## antimony selenide (100) with a zinc gallate (110) overlayer
ML-r2SCAN+rVV10 with HSE06 band edges results
Ev(ZnGa2O4) - Ev(Sb2Se3): -2.42 eV